Within ML-r2SCAN+rVV10 with HSE06 band edges, a ZrS(001)/SrMnO3(100) stack (remark: this method failed a lab check) is found to have an electron barrier of 0.0 eV. a Cu(111)/CaNb2O6(110) stack was studied in ML-r2SCAN+rVV10 with HSE06 band edges (remark: this method failed a lab check), where its electron barrier equals 1.4 eV. Pm-3m ScRh3(110) on Fm-3m MgO(100) was studied in ML-r2SCAN+rVV10 with HSE06 band edges (remark: this method failed a lab check), where its electron barrier equals 3.1 eV. an YGe3(010)/tetragonal HfO2(001) stack was studied in ML-r2SCAN+rVV10 with HSE06 band edges (remark: this method failed a lab check), where its electron barrier equals 1.1 eV. Within ML-r2SCAN+rVV10 with HSE06 band edges, a Ti(10-11)/K3P(10-10) stack (remark: this method failed a lab check) is found to have an electron barrier of -0.1 eV. Within ML-r2SCAN+rVV10 with HSE06 band edges, a TiTe2(0001)/cubic C(110) stack, fit 2 (remark: this method failed a lab check) is found to have an electron barrier of 3.7 eV. Within ML-r2SCAN+rVV10 with HSE06 band edges, a ZrTe3(10-1)/LiF(100) stack, fit 2 (remark: this method failed a lab check) is found to have an electron barrier of 5.6 eV. Pm-3m MgAu(110) on I4/mcm KN3(100), fit 2 was studied in ML-r2SCAN+rVV10 with HSE06 band edges (remark: this method failed a lab check), where its electron barrier equals 2.1 eV. Within ML-r2SCAN+rVV10 with HSE06 band edges, a Pb(111)/Sb2Te3(0001) stack (remark: this method failed a lab check) is found to have an electron barrier of -0.3 eV. a MnGa(001)/LaYO3(001) stack was studied in ML-r2SCAN+rVV10 with HSE06 band edges (remark: this method failed a lab check), where its electron barrier equals 2.4 eV. a MnIr(112)/ScAuSn(110) stack was studied in ML-r2SCAN+rVV10 with HSE06 band edges (remark: this method failed a lab check), where its electron barrier equals 0.3 eV. Within ML-r2SCAN+rVV10 with HSE06 band edges, a TaNi3(010)/Ba3As2O8(01-12) stack (remark: this method failed a lab check) is found to have an electron barrier of 1.7 eV.